Compound	Space group	System	Theory	Result
SrLi6O4	P42/nmc	T/K = 300	ML-r2SCAN+U	κL at 100 nm grain size 3.50 W/(m·K)
CoMoTaZr	F-43m	-	ML-r2SCAN	lowest plasmon excitation energy 16.2 eV
Ga2AuPt2MgLa3	Amm2	-	ML-r2SCAN	(ρλ)_max (worst transport axis) 28.2 ×10⁻¹⁶ Ω m²
AuZn6Al2	R-3m	-	ML-r2SCAN	E_form (SOC) -0.05 eV per atom